Surrogate-model predictions

ML-hybrid DFT (HSE06) predicts that interstitial Co adjacent to interstitial Cr in α-SnO [P4/nmm] has a pair binding energy (neutral pair from neutral constituents, isolated defects minus complex) of 0.48 eV.

ML-predicted hybrid DFT (HSE06) predicts that a Se atom occupying an As lattice site adjacent to interstitial Co in zinc-blende GaAs has a pair binding energy ((Se_{As}–Co_{i})[+2] formed from Se_{As}[+1] + Co_{i}[+1], isolated defects minus complex) of -0.38 eV.

ML-estimated hybrid DFT (HSE06) predicts that an Ag atom occupying a C lattice site adjacent to an Al atom occupying a C lattice site in 4H-SiC [P63mc] has a pair binding energy ((Ag_{C}–Al_{C})[0] formed from Ag_{C}[0] + Al_{C}[0], isolated defects minus complex) of 1.46 eV.

surrogate hybrid DFT (HSE06) gives a Br atom occupying an O lattice site adjacent to a Ca atom occupying a Ga lattice site in β-Ga2O3 [C2/m] a pair binding energy (E_F at midgap, isolated defects minus complex) of 0.45 eV.

ML-predicted hybrid DFT (HSE06) gives an As atom occupying a N lattice site adjacent to a Cl atom occupying a N lattice site in wurtzite AlN [P63mc] a pair binding energy ((As_{N}–Cl_{N})[+4] formed from As_{N}[+2] + Cl_{N}[+2], isolated defects minus complex) of -1.32 eV.

ML-estimated hybrid DFT (HSE06) gives C on O's site next to P on Hf's site in HfZrO4 [Pc] (an ordered alloy) a pair binding energy ((C_{O}–P_{Hf})[−5] formed from C_{O}[−2] + P_{Hf}[−3], isolated defects minus complex) of 0.04 eV.

ML-hybrid DFT (HSE06) predicts that a Pd atom occupying a Si lattice site adjacent to a S atom occupying a Si lattice site in zinc-blende SiGe [F-43m] (an ordered alloy) has a pair binding energy (E_F at the CBM, isolated defects minus complex) of 0.51 eV.

ML-hybrid DFT (HSE06) predicts that a B atom occupying a Hf lattice site adjacent to interstitial Li in monoclinic HfO2 [P21/c] has a pair binding energy ((B_{Hf}–Li_{i})[−1] formed from B_{Hf}[−2] + Li_{i}[+1], isolated defects minus complex) of 1.9 eV.

estimated hybrid DFT (HSE06) gives a Fe atom occupying a Ga lattice site adjacent to a Sb atom occupying an In lattice site in CuAu-I ordered InGaAs2 (an ordered alloy) a pair binding energy ((Fe_{Ga}–Sb_{In})[+1] formed from Fe_{Ga}[−1] + Sb_{In}[+2], isolated defects minus complex) of 0.54 eV.

estimated hybrid DFT (HSE06) gives an Al atom occupying a Zr lattice site adjacent to interstitial N in baddeleyite (ZrO2) a pair binding energy (E_F at midgap, isolated defects minus complex) of 1.17 eV.

ML-estimated hybrid DFT (HSE06) gives Be on La's site next to Fe on La's site in hexagonal La2O3 [P-3m1] a pair binding energy ((Be_{La}–Fe_{La})[−4] formed from Be_{La}[−1] + Fe_{La}[−3], isolated defects minus complex) of 0.17 eV.

ML-predicted hybrid DFT (HSE06) predicts that a B atom occupying an In lattice site adjacent to a Ca atom occupying an In lattice site in InGaZnO4 (indium gallium zinc oxide) [P2/m] (an ordered alloy) has a pair binding energy ((B_{In}–Ca_{In})[−1] formed from B_{In}[0] + Ca_{In}[−1], isolated defects minus complex) of 0.27 eV.